Compound & Method & Remark & E$_{form}$ [eV atom⁻¹] \\
\hline
amorphous In45Nb30Al16Ge9 oxide & ML-r²SCAN+rVV10 & a learned potential made the glass & -2.39 \\
amorphous Zn38Mg34Sn16La12 oxide & ML-r²SCAN+rVV10 & a learned potential made the glass & -2.31 \\
Ni–W metallic glass (63 at.% Ni and 37 at.% W) & ML-r²SCAN & a learned potential made the glass & 0.17 \\
Ta–Si–P metallic glass (72 at.% Ta, 15 at.% Si and 13 at.% P) & ML-r²SCAN & a learned potential made the glass & -0.32 \\
a-SiBaBLaO$_{x}$ (Si:Ba:B:La = 40:26:23:11) & ML-r²SCAN+rVV10 & a learned potential made the glass & -3.11 \\
amorphous In76Sc21B3 oxide & ML-r²SCAN+rVV10 & a learned potential made the glass & -2.22 \\
a-SiAlZrO$_{x}$ (Si:Al:Zr = 71:18:11) & ML-r²SCAN+rVV10 & a learned potential made the glass & -3.05 \\
a-Hf-Al-O-N (cation ratio Hf:Al = 73:27, N/(N+O) = 0.5) & ML-r²SCAN+rVV10 & a learned potential made the glass & -2.57 \\
amorphous B85Si15 oxide & ML-r²SCAN+rVV10 & a learned potential made the glass & -2.61 \\
a-Si-La-Al-O-N (cation ratio Si:La:Al = 63:23:14, N/(N+O) = 0.3) & ML-r²SCAN+rVV10 & a learned potential made the glass & -2.60 \\
amorphous W62Co25N13 & ML-r²SCAN & a learned potential made the glass & 0.23 \\
amorphous indium aluminum gallium oxide (Al/(In+Al+Ga) = 0.18, Ga/(In+Al+Ga) = 0.16) & ML-r²SCAN+rVV10 & a learned potential made the glass & -2.07 \\
a-SiAlPO$_{x}$ (Si:Al:P = 69:18:13) & ML-r²SCAN+rVV10 & a learned potential made the glass & -2.90 \\
a-ZrGaInO$_{x}$ (Zr:Ga:In = 36:32:32) & ML-r²SCAN+rVV10 & a learned potential made the glass & -2.57 \\
a-Si-Y-Al-O-N (cation ratio Si:Y:Al = 64:19:17, N/(N+O) = 0.18) & ML-r²SCAN+rVV10 & a learned potential made the glass & -2.80 \\
amorphous hafnium zirconium titanium oxide (Hf$_{0.8}$Zr$_{0.12}$Ti$_{0.08}$O$_{2}$) & ML-r²SCAN+rVV10 & a learned potential made the glass & -3.69 \\
a-Sn–Ge–Te (13 at.% Sn, 6 at.% Ge and 81 at.% Te) & ML-r²SCAN+rVV10 & a learned potential made the glass & 0.04 \\
a-AlHfLaGeO$_{x}$ (Al:Hf:La:Ge = 52:22:19:7) & ML-r²SCAN+rVV10 & a learned potential made the glass & -3.35 \\
amorphous indium boron aluminum oxide (B/(In+B+Al) = 0.16, Al/(In+B+Al) = 0.09) & ML-r²SCAN+rVV10 & a learned potential made the glass & -2.03 \\
amorphous Ni55Fe12Co16B17 & ML-r²SCAN & a learned potential made the glass & -0.01 \\
a-Sn–Ge–Te–Se (5 at.% Sn, 17 at.% Ge, 53 at.% Te and 25 at.% Se) & ML-r²SCAN+rVV10 & a learned potential made the glass & -0.03 \\
a-Si-Ca-O-N (cation ratio Si:Ca = 78:22, N/(N+O) = 0.17) & ML-r²SCAN+rVV10 & a learned potential made the glass & -2.71 \\
W–Zr–Ta metallic glass (65 at.% W, 18 at.% Zr and 17 at.% Ta) & ML-r²SCAN & a learned potential made the glass & 0.31 \\
a-Ge–Te–S (10 at.% Ge, 68 at.% Te and 22 at.% S) & ML-r²SCAN+rVV10 & a learned potential made the glass & 0.05 \\
Ta–Zr metallic glass (67 at.% Ta and 33 at.% Zr) & ML-r²SCAN & a learned potential made the glass & 0.20 \\
a-Sb–Te (62 at.% Sb and 38 at.% Te) & ML-r²SCAN+rVV10 & a learned potential made the glass & 0.06 \\
a-ZnInSiZrO$_{x}$ (Zn:In:Si:Zr = 31:30:20:19) & ML-r²SCAN+rVV10 & a learned potential made the glass & -2.40 \\
amorphous Ag54Nb46 oxide & ML-r²SCAN+rVV10 & a learned potential made the glass & -2.00 \\
amorphous Sb87Ta10Ga3 oxynitride with 55% N & ML-r²SCAN+rVV10 & a learned potential made the glass & -0.89 \\
amorphous Si33Ge22Te24Se21 & ML-r²SCAN+rVV10 & a learned potential made the glass & -0.03 \\
amorphous Co46B37Ta17 & ML-r²SCAN & a learned potential made the glass & -0.15 \\
a-SiAlZnO$_{x}$ (Si:Al:Zn = 43:39:18) & ML-r²SCAN+rVV10 & a learned potential made the glass & -2.84 \\